Calculated results with some random noise added

wurtzite AlN (space group P63mc), Mg–vacancy complex (MgAl–VAl) by approximate DFT-HSE06 (remark: Mg_Al–v_Al(-4) may not be converged; Mg_Al–v_Al can rearrange into a lower defect; v_Al can rearrange into a lower defect) -> pair binding energy for Mg(Al)^1- + V(Al)^3- -> (Mg(Al)–V(Al))^4- (energy cost of separating the pair) -0.93 eV
θ-Al2O3 (space group C2/m), Hf on Al's site next to Si on Al's site by approximate DFT-HSE06 -> pair binding energy for Hf(Al)^1+ + Si(Al)^1+ -> (Hf(Al)–Si(Al))^2+ (energy cost of separating the pair) -0.41 eV
polar orthorhombic HfO2 (space group Pca21), vacancy–H complex (V(Hf)–H(i)) by approximate DFT-HSE06 (remark: v_Hf(-4) may not be converged; v_Hf can rearrange into a lower defect) -> pair binding energy for Fermi energy at mid-gap (energy cost of separating the pair) 2.49 eV
wurtzite GaN (space group P63mc), Si–N complex (Si(Ga)–N(i)) by approximate DFT-HSE06 -> pair binding energy for Si(Ga)^1+ + N(i)^1+ -> (Si(Ga)–N(i))^2+ (energy cost of separating the pair) -0.94 eV
quartz (SiO2) (space group P3221), B–Ge complex (BSi–GeSi) by approximate DFT-HSE06 -> pair binding energy for B(Si)^1- + Ge(Si)^0 -> (B(Si)–Ge(Si))^1- (energy cost of separating the pair) -0.47 eV
4H-SiC (space group P63mc), N on C's site next to O on C's site by approximate DFT-HSE06 -> pair binding energy for neutral defects (energy cost of separating the pair) 0.67 eV
zinc-blende GaAs, In–Li complex (In(Ga)–Li(i)) by approximate DFT-HSE06 -> pair binding energy for Fermi energy at the valence band edge (energy cost of separating the pair) -0.01 eV
monoclinic ZrO2, Ca–Ga complex (CaZr–GaZr) by approximate DFT-HSE06 (remark: the host may rearrange around Ca_Zr–Ga_Zr(+1); a lower state of Ca_Zr–Ga_Zr(+1) may be missing; the host may rearrange around Ca_Zr(0); the host may rearrange around Ga_Zr(+1)) -> pair binding energy for Ca(Zr)^0 + Ga(Zr)^1+ -> (Ca(Zr)–Ga(Zr))^1+ (energy cost of separating the pair) 1.11 eV
zinc-blende InP, N–vacancy complex (NP–VP) by approximate DFT-HSE06 -> pair binding energy for N(P)^0 + V(P)^1- -> (N(P)–V(P))^1- (energy cost of separating the pair) 0.09 eV
bixbyite In2O3, Hf–N complex (HfIn–NO) by approximate DFT-HSE06 -> pair binding energy for neutral defects (energy cost of separating the pair) 1.64 eV
diamond cubic Si, In–H complex (In(Si)–H(i)) by approximate DFT-HSE06 -> pair binding energy for In(Si)^1- + H(i)^1+ -> (In(Si)–H(i))^0 (energy cost of separating the pair) 1.23 eV
cubic GaP, Mg–S complex (MgGa–SP) by approximate DFT-HSE06 -> pair binding energy for neutral defects (energy cost of separating the pair) 2.74 eV
h-BN (space group P63/mmc), O on N's site next to Si on B's site by approximate DFT-HSE06 -> pair binding energy for neutral defects (energy cost of separating the pair) 2.8 eV
2H-WSe2 (space group P63/mmc), Mo on W's site next to N on Se's site by approximate DFT-HSE06 -> pair binding energy for Fermi energy at the valence band edge (energy cost of separating the pair) -0.22 eV
rutile SnO2 (space group P42/mnm), N–Ta complex (NO–TaSn) by approximate DFT-HSE06 (remark: N_O–Ta_Sn(+6) may not be converged; the host may rearrange around N_O–Ta_Sn(+6); N_O(+5) can rearrange into a lower defect; N_O(+5) may not be converged; the host may rearrange around N_O(+5)) -> pair binding energy for N(O)^5+ + Ta(Sn)^1+ -> (N(O)–Ta(Sn))^6+ (energy cost of separating the pair) -0.6 eV
zinc-blende GaSb (space group F-43m), vacancy–H complex (V(Ga)–H(i)) by approximate DFT-HSE06 -> pair binding energy for neutral defects (energy cost of separating the pair) 2.34 eV
beta-Ga2O3 (space group C2/m), Cl–N complex (ClO–NO) by approximate DFT-HSE06 -> pair binding energy for Fermi energy at mid-gap (energy cost of separating the pair) 0.15 eV
HfSiO4 (space group I41/amd), P–Si complex (PSi–SiHf) by approximate DFT-HSE06 (remark: P_Si–Si_Hf(-5) can rearrange into a lower defect; P_Si–Si_Hf(-5) may not be converged; some electrons of P_Si(-5) may be the host's own; P_Si(-5) may not be converged) -> pair binding energy for Fermi energy at the conduction band edge (energy cost of separating the pair) 0.39 eV
hafnium zirconium oxide HfZrO4 (space group Pc), Al–Al complex (AlHf–AlZr), ordered alloy structure by approximate DFT-HSE06 -> pair binding energy for Fermi energy at the conduction band edge (energy cost of separating the pair) 0.31 eV
Ge-I, Si–Si complex (SiGe–SiGe) by approximate DFT-HSE06 -> pair binding energy for Si(Ge)^0 + Si(Ge)^0 -> (Si(Ge)–Si(Ge))^0 (energy cost of separating the pair) -0.27 eV
zircon-type ZrSiO4, F–vacancy complex (FO–VSi) by approximate DFT-HSE06 (remark: F_O–v_Si can rearrange into a lower defect; the host may rearrange around F_O(-1); v_Si can rearrange into a lower defect) -> pair binding energy for Fermi level at the host's own trapped electron's level (energy cost of separating the pair) 1.56 eV
C (space group Fd-3m), Mg–S complex (MgC–SC) by approximate DFT-HSE06 -> pair binding energy for Mg(C)^0 + S(C)^2+ -> (Mg(C)–S(C))^2+ (energy cost of separating the pair) 2.65 eV
MgO (space group Fm-3m), N on O's site next to Na on Mg's site by approximate DFT-HSE06 -> pair binding energy for N(O)^3+ + Na(Mg)^0 -> (N(O)–Na(Mg))^3+ (energy cost of separating the pair) 2.5 eV
wurtzite ZnO (space group P63mc), Al on Zn's site next to Ga on Zn's site by approximate DFT-HSE06 -> pair binding energy for Al(Zn)^1+ + Ga(Zn)^1+ -> (Al(Zn)–Ga(Zn))^2+ (energy cost of separating the pair) -0.35 eV